Predictions of a model fitted to DFT for known or invented materials.

* Zn0.6875Cd0.3125Se/AlAs on Zn0.875Cd0.125Se(001): ML-HSE06 with spin–orbit coupling (remark: this method failed a lab check) barrier height for holes going from Zn₀.₆₈₇₅Cd₀.₃₁₂₅Se to AlAs -0.4 eV
* non-crystalline Se₀.₄₅Si₀.₂₄Te₀.₁₇Ge₀.₁₄: an ML model of a learned potential ρ_mass 3.7 g/cc
* (210)-oriented BeMoSc surface [#62]: ML-r²SCAN workfunction 4.0 eV
* CsAu4 [Fmmm], (111) surface: ML-r²SCAN surface energy γ 0.4 J m-2
* Zn2CrSbO6 [Cc]: ML-r²SCAN+U (remark: without LO-TO splitting) top zone-centre optical mode 748 cm⁻¹
* (010)-oriented HfCuRbSe₃ surface [#63]: ML-r²SCAN surface energy γ 0.3 J m-2
* CdTi₄Nb₆O₂₄ [#148]: ML-r²SCAN static k value 51
* Hf₄Ge₃Sb₂Te₃ [#146]: ML-r²SCAN+rVV10 estimated VBM–CBM gap 0.0 eV
* Ga₃Al₉Mn₃Ba₂Si₃ [#12]: ML-r²SCAN, quasi-harmonic to first order direction-averaged linear expansion coefficient αL(300 K) computed with the r2SCAN functional 15 ×10⁻⁶ K⁻¹
* ordered Al₀.₂₅Ga₀.₇₅H₂Cl₃ [#139], T/K = 300: ML-r²SCAN+rVV10 monoisotopic lattice thermal conductivity 0.5 W/m·K
* (001)-oriented Bi₃Sr₄F₁₇ surface [#1]: ML-r²SCAN E_vac − E_VBM 7.4 eV
* ThBaAs₂ [#141]: ML-r²SCAN+rVV10 static k value 35
* InP channel with an a-Y₀.₆Al₀.₄O₁.₅ dielectric: ML-r²SCAN with hybrid band edges (remark: a learned potential made the glass; this method failed a lab check) conduction band offset (barrier for electrons) 2.6 eV
* AuSc₃O [#127], neutral vacant O site (Va_O), O-rich regime: ML-r²SCAN defect formation enthalpy ΔHf 6.9 eV
* (010)-oriented LaTeO₃I surface [#62], from the bulk band edges: ML-HSE E_vac − E_VBM 7.1 eV
* amorphous Ge24Sb17Si7Te40S12: an ML model of a learned potential ρ_mass 4.9 g/cc
* (110)-oriented Hf₃BN surface [#63]: ML-GGA-PBEsol surface energy γ 2.5 J m-2
* K(110)/N-terminated TaN(0001) (tungsten carbide structure) interface: ML-r²SCAN+rVV10 (remark: this method failed a lab check) ideal work of separation (W_sep) 1.9 J m-2
* Y3Si [I-4]: ML-revTPSS estimated VBM–CBM gap 0.0 eV
* AlLi₃As₂ [#164], Al interstitial (Alᵢ), at the chemical potential limit most favorable to the defect: ML-r²SCAN with HSE06 band edges (remark: further charges may be stable) formation energy (EF = Eg/2) 2.4 eV
* (401̄)-oriented ScNaAs₂O₇ surface [#5], from the bulk band edges: ML-r²SCAN E_vac − E_VBM 8.2 eV
* non-crystalline Zr₀.₆₃Ca₀.₃₇O₁.₆₃: ML-r²SCAN (remark: a learned potential made the glass) εs 19
* (210)-oriented Pd₃BaNa₄F₁₂ surface [#5]: ML-r²SCAN+rVV10 surface energy γ 0.6 J m-2
* Na6SrScAl3TiO12 [C2], (10-2) surface: ML-r²SCAN E_vac − E_VBM 4.4 eV
* PdRu₂Ti₄ [#122]: ML-r²SCAN plasma energy ħω_p 2.3 eV
* Si₃C [#115], vacancy-mediated Si self-diffusion, path: the easiest: ML-r²SCAN on a learned potential's paths diffusion barrier 1.4 eV
* Co(0001)/Ta₂C(011̄2) (anti-CdI2 type) interface: ML-r²SCAN+rVV10 (remark: this method failed a lab check) ideal work of separation (W_sep) 3.9 J m-2
* La₂O₃ [#167], temperature: 300: ML-r²SCAN isotopically pure average lattice thermal conductivity at 300 K (r2SCAN, BTE) 6 W/m·K
* Pb(111)/TaN(110) (rock salt structure) interface: ML-r²SCAN+rVV10 (remark: this method failed a lab check) ideal work of separation (W_sep) 2.0 J m-2
* (010)-oriented Sr₃TeO₄Br₂ surface [#38], from the bulk band edges: ML-HSE E_vac − E_VBM 6.4 eV
* Rh [Fm-3m], dilute Mo solute: ML-r²SCAN solution energy relative to the elemental solute -1.0 eV
* VRh₃ contact on AlGaN₂(0001): ML-r²SCAN with HSE06 band edges (remark: this method failed a lab check) n-type Schottky barrier 2.4 eV